Task: estimate the ML-r²SCAN+rVV10 result for chalcopyrite-type CuPN2(101) with a monoclinic Sr2B2O5(101) overlayer.
Answer: interface dipole Δ -2.18 eV